Meanwhile, the ML-estimated melting temperature T_m of Rb$_{2}$SrLaZnCl$_{9}$ is 819 K.